Formula & Symmetry & Theory & Remark & Estimated band gap [eV] \\
\hline
InAl$_2$F$_9$ & P$\bar{3}$c1, No. 165 & ML-HSE06 & - & 8.04 \\
Na$_4$Ga$_3$Ge$_3$O$_{12}$I & P$\bar{4}$3n, No. 218 & ML-HSE06 & - & 4.50 \\
C$_9$H$_7$NO$_4$Cd & C2/c, No. 15 & ML-HSE06 & - & 4.47 \\
SrEuAs2 & P-62m & ML-HSE06 & - & 0.00 \\
Li$_2$ZnBe$_3$B$_2$O$_8$ & Cmmm, No. 65 & ML-HSE06 & - & 6.74 \\
Na2EuSnSe4 & I-42m & ML-HSE06 & - & 1.55 \\
GaSn8S & R3m & ML-HSE06 & - & 0.00 \\
Cd$_3$CaSn$_4$Se$_{12}$ & Pm, No. 6 & ML-HSE06 & - & 0.84 \\
CsTlSnS$_3$ & C2/m, No. 12 & ML-HSE06 & - & 2.69 \\
CdRuO$_4$ & Pnc2, No. 30 & ML-HSE06 & - & 1.14 \\
RbCuMgSe2 & Cmme & ML-G0W0 with spin-orbit coupling & - & 3.48 \\
K3TaTe2S2 & Fmm2 & ML-HSE06 & - & 2.36 \\
thallium bismuth sulfide (TlBiS$_2$) & C2/c, No. 15 & ML-HSE06 & - & 1.21 \\
ordered Hf$_{0.5}$Zr$_{0.5}$Sn$_2$O$_6$ & P4$_2$/mnm, No. 136 & ML-HSE06 & - & 3.87 \\
GdHf$_6$WO$_{16}$ & I422, No. 97 & ML-HSE06 & - & 2.26 \\
CoSn$_3$AsSe$_8$ & P2/m, No. 10 & ML-HSE06 & - & 0.00 \\
Ca$_2$ZnSb$_2$ & Cmc2$_1$, No. 36 & ML-GW (G0W0 from r²SCAN) & - & 1.02 \\
KYSO$_4$ & Cmcm, No. 63 & ML-HSE06 & - & 5.16 \\
NaSrIBr$_2$ & P2$_1$/m, No. 11 & ML-HSE06 & - & 5.07 \\
BaSrPdAg & Amm2 & ML-HSE06 & - & 0.00 \\
Cd$_4$AlPTe$_4$ & P2, No. 3 & ML-HSE06 with spin-orbit coupling & - & 1.50 \\
BaSr$_2$Th$_3$Al$_6$O$_{18}$ & P2, No. 3 & ML-HSE06 & - & 5.72 \\
potassium erbium tungstate (KErW$_2$O$_8$) & C2/c, No. 15 & ML-HSE06 & 4f levels left out & 5.14 \\
In2Ga4O9 & P63/mcm & ML-HSE06 & - & 3.54 \\
Cs$_2$KTa(O$_2$)$_4$ & I$\bar{4}$2m, No. 121 & ML-HSE06 & - & 5.37 \\
Ba$_4$Eu$_2$Zn$_5$Bi$_4$Sb$_4$ & Cmc2$_1$, No. 36 & ML-HSE06 & - & 0.08 \\
ordered Ba$_2$Ta$_{1.5}$Nb$_{1.5}$WO$_{12}$ & P2$_1$/c, No. 14 & ML-HSE06 & - & 0.93 \\
Na$_3$MgAl$_2$O$_6$ & R$\bar{3}$m, No. 166 & ML-HSE06 & - & 0.00 \\
CsAgSrF4 & P21/m & ML-HSE06 & - & 4.45 \\
C$_9$H$_{10}$BrISe & P$\bar{1}$, No. 2 & ML-HSE06 & - & 3.35 \\
Ag$_2$BaSiTe$_3$S & Cm, No. 8 & ML-HSE06+D3 & - & 1.20 \\
SrCrTi(PO$_4$)$_3$ & R3c, No. 161 & ML-HSE06 & - & 3.90 \\